Estimates, from a fitted model

# ML-estimated bandgap [eV]; ML-estimated thermal conductivity [W/(m K)]; ML-estimated formation enthalpy [eV/at.]; ML-estimated Young modulus [GPa]; ML-estimated static permittivity
Cs2AgBi0.13Sb0.87Br6: 2.1 0.37 -1.2 23 13.4
MgTe4Ga2: 1.8 2.1 -0.60 41 10.7
CuCO0.3S0.7NI0.01 [R3m, #160]: 3.8 1.8 0.03 34 5.00
Ba4VN4 [P-1]: 1.2 1.4 -1.0 60 21.0
Ba0.13Sr1.87CuWO6: 2.4 2.5 -2.5 150 21.1
Cs0.1Na1.9Ca3Al2F14: 11.4 2.6 -3.9 76 7.0
PbMo0.73W0.27O4: 3.4 1.3 -1.8 61 29.0
As0.2Sb1.8Te3: 0.33 1.0 -0.12 47 198